Estimated by a model fitted to DFT

monoclinic gallium(III) oxide, C-Na pair (C_{Ga}–Na_{Ga}) by ML-HSE06 -> binding energy (n-type limit, EF = Ec, isolated defects minus complex) 1.54 eV